Estimates, from a fitted model

Columns: ML-estimated Poisson coefficient; ML-estimated thermal conductivity λ [W/(m K)]; ML-estimated mean atomic volume [Å³/atom]; ML-estimated linear thermal expansion coefficient [ppm/K]; ML-estimated microhardness [gigapascals]
SnS$_{0.42}$Se$_{1.58}$: 0.25, 3.66, 25.2, 12.1, 1.58
KLi2(ONa)3: 0.26, 2.81, 13.26, 26.3, 2.36
AlSiRh$_6$C$_4$: 0.33, 13.0, 11.46, 8.9, 10.1
Na$_{0.6}$Li$_{0.4}$H$_2$ClO$_5$: 0.29, 1.22, 10.68, 36.5, 1.14
Ti2Ir: 0.33, 15.0, 15.64, 9.1, 7.3
PI5: 0.27, 0.79, 41.4, 34.3, 0.68
F2: 0.27, 2.33, 15.15, 44.1, 0.52
Ho$_{0.92}$Lu$_{0.08}$: 0.24, 8.7, 31.0, 10.3, 0.55
Tc$_{0.92}$Fe$_{0.08}$: 0.30, 26.2, 14.16, 8.2, 6.1
NbBiF0.01O3.99: 0.29, 1.50, 13.70, 7.4, 4.61
LaCd0.94Al0.06Ge4: 0.28, 9.6, 22.1, 14.5, 3.59
Eu$_8$As$_7$I$_9$O$_4$ (P3m1): 0.27, 1.06, 29.7, 18.5, 1.97
Zr$_9$Sc$_2$Ti$_2$C$_3$N$_7$: 0.22, 22.4, 13.12, 7.2, 17.5
CrFeO$_4$: 0.24, 5.3, 12.28, 10.7, 7.3
LaCoNi$_4$: 0.32, 26.1, 14.41, 12.4, 4.82
K0.1Na0.9Br: 0.27, 1.72, 27.7, 41.6, 0.154